formula  symmetry  theory  energy offset between the first and second valence bands [eV]
Sr8P5Br  I-4, no. 82  ML-DFT (r2SCAN)  0.001
PaOSCl  R3m, no. 160  ML-r²SCAN+rVV10  0.063
K7Ta7NiS16  P63/mmc, no. 194  ML-DFT (r2SCAN)  0.015
Zr7SnMo16O64  C2/m, no. 12  ML-DFT (r2SCAN)  0.001